- SrCaCd2CuNiO6 in #1, 300 K: ML-r²SCAN monoisotopic lattice thermal conductivity 3.4 W/m-K
- CdNi3O6 in #35, temperature: 300: ML-r²SCAN mean κ_lat at 300 K with no phonon–isotope scattering (r2SCAN phonon BTE) 12.6 W/m-K
- Y2Si3Se7O26 in #164, temperature: 300: ML-r²SCAN mean κ_lat at 300 K with no phonon–isotope scattering (r2SCAN phonon BTE) 1.90 W/m-K
- Ti3BeCu6PtO15 in #167, 300 K: ML-r²SCAN monoisotopic lattice thermal conductivity 5.7 W/m-K
- Mg15TaSi16O48 in #8: ML-r²SCAN mean κ_lat at 300 K with no phonon–isotope scattering (r2SCAN phonon BTE) 8.6 W/m-K
- LaAuTe2 in #113, temperature: 300: ML-r2SCAN+rVV10 mean κ_lat at 300 K with no phonon–isotope scattering (r2SCAN phonon BTE) 0.58 W/m-K
- Rb6Sc2Al4InSb9 in #2, 300 K: ML-r2SCAN+rVV10 monoisotopic lattice thermal conductivity 0.65 W/m-K
- Ba2FeAsO6 in #225, 300 K: ML-r2SCAN+U monoisotopic lattice thermal conductivity 6.7 W/m-K
- Cu2TiO3 in Cmc21: ML-r²SCAN mean κ_lat at 300 K with no phonon–isotope scattering (r2SCAN phonon BTE) 1.92 W/m-K
- Tl3Bi3PuS8 in R-3m: ML-r2SCAN+rVV10 mean κ_lat at 300 K with no phonon–isotope scattering (r2SCAN phonon BTE) 0.85 W/m-K
- Na2Li2Ca3Ge2N6 in #2, 300 K: ML-r²SCAN monoisotopic lattice thermal conductivity 2.88 W/m-K
- Cs3LuSb2O6 in P-3m1, at 300 K: ML-r²SCAN monoisotopic lattice thermal conductivity 2.47 W/m-K
- Sr2BiCrS5 in #36, 300 K: ML-r²SCAN monoisotopic lattice thermal conductivity 1.45 W/m-K
- Al2In2Ga6Sb9As in #2, 300 K: ML-r2SCAN+rVV10 monoisotopic lattice thermal conductivity 15.2 W/m-K
- Ca6Cd5Hg4Se15 in #5, temperature: 300: ML-r2SCAN+rVV10 mean κ_lat at 300 K with no phonon–isotope scattering (r2SCAN phonon BTE) 0.52 W/m-K
- Sm2MnAlO6 in P21/c, at 300 K: ML-r2SCAN+U monoisotopic lattice thermal conductivity 6.2 W/m-K
- Ba8AgP5 in #17, 300 K: ML-r²SCAN monoisotopic lattice thermal conductivity 0.89 W/m-K
- TaFeO4 in #141, temperature: 300: ML-r²SCAN mean κ_lat at 300 K with no phonon–isotope scattering (r2SCAN phonon BTE) 7.1 W/m-K
- V7Ni6B3O24 in #62, 300 K: ML-r2SCAN+U monoisotopic lattice thermal conductivity 6.8 W/m-K
- La5IrAs4 in #87, 300 K: ML-r²SCAN monoisotopic lattice thermal conductivity 4.5 W/m-K
- Sr3Zr2O7 in #63: ML-r²SCAN mean κ_lat at 300 K with no phonon–isotope scattering (r2SCAN phonon BTE) 2.39 W/m-K
- Cs2MoSe3 in Pmc21: ML-r2SCAN+rVV10 mean κ_lat at 300 K with no phonon–isotope scattering (r2SCAN phonon BTE) 0.38 W/m-K
- HgZnI4 in I41cd, temperature: 300: ML-r²SCAN mean κ_lat at 300 K with no phonon–isotope scattering (r2SCAN phonon BTE) 0.240 W/m-K
- K2GdF5 in Pnma: ML-r²SCAN mean κ_lat at 300 K with no phonon–isotope scattering (r2SCAN phonon BTE) 1.26 W/m-K